Approximate values from a learned model for materials that may not exist (not first-principles results).

K2SrCr3F12 (space group R-3m, no. 166); ML-r2SCAN; estimated band gap 0.00 eV